These notes report only estimates from a machine-learned model of what the named methods would give, not calculations or measurements. Some random noise has been added.

ML-predicted HSE06 | the defect in Ge (Fd-3m) made by adding the Na interstitial to the dopant-decorated vacancy P3V | capture energy (drop in energy on adding one neutral interstitial to the neutral cluster) | 2.4 eV
Property: defect-pair binding energy; system: an interstitial Li atom and one Fe atom in an interstitial position side by side in wurtzite ZnO (remark: all defects neutral); ML-predicted HSE06 value: about 0.47 eV.
Question: For silicon containing a single Hf interstitial attached to a vacancy whose nearest neighbours include one Zn (remark: all defects neutral), what is the stepwise interstitial binding energy in ML-predicted HSE06? Answer: 3.44 eV.
For the binding energy for Te occupying one S site immediately neighbouring an empty S lattice site in monolayer MoS2 (remark: all defects neutral), the ML-predicted HSE06 value is 0.69 eV.
This section concerns the Tl(0001)/Na2O(111) (antifluorite structure) stack with 1.44 ML of S between the layers (remark: this method failed a lab check: a work of adhesion's change between two substrates), whose relaxed adhesion energy (work per area to split the interface, minimized over which surface keeps the impurity) in ML-predicted r2SCAN+rVV10 is about 0.2 J/m2.
For an interstitial N atom at the Ni2Si/SiGe(001) interface (remark: an idealized interface), the interface segregation energy (lowest-energy interface site minus semiconductor bulk site) at the ML-predicted r2SCAN level of theory is -1.96 eV.
The ML-predicted r2SCAN interfacial segregation energy (energy at the preferred interface site, taking the semiconductor interior as zero) for one Nb atom in an interstitial position at the interface between TaMoN and Ge(001) (remark: an idealized interface) is -3.5 eV.
In the case of a defect pair in zinc-blende GaP with Cd on the Ga sublattice next to substitutional Mg on the Ga site (remark: all defects neutral), the pairwise binding energy from ML-predicted HSE06 is 0.9 eV.
At the ML-predicted r2SCAN level, the work of separation (relaxed separated slabs minus the joined interface, per unit area, with the impurity on its preferred side) for Pd(111)/NbN(001) (rock salt structure) with N impurities at 4.1e14 cm⁻² between film and substrate (remark: not checked against measurements) is 2.0 J/m2.
